{"formula": "RaSr2O3", "sg": "P-3m1", "xc": "ML-r²SCAN with spin–orbit coupling", "SOC-induced spin-splitting parameter α (conduction band) [eV Å]": 0.000}
{"formula": "BaCoRhGe₂", "sg": "No. 119", "xc": "ML-DFT (r2SCAN)", "shear wave velocity [km s⁻¹]": 2.4}